Crystal & Symmetry & Case & Functional & Conduction band minimum below the vacuum level [eV] \\
\hline
Na1 Nb1 O3 & C2/c & (1 0 1) facet, from the bulk band edges & ML-DFT-HSE06 & 2.6 \\